Surrogate-model predictions

* 3C-carborundum (space group No. 216), carbon monovacancy neighboring the vanadium interstitial: ML-estimated HSE06 (remark: shallow levels aren't counted) ε(+/2+) − E_v 1.15 eV
* polar orthorhombic HfO2 (space group Pca21), first-neighbour pair formed by the Si-on-O substitution and the W_Hf substitutional defect: ML-HSE06 (remark: shallow levels aren't counted) +8/+6 charge-state transition energy above the VBM 1.69 eV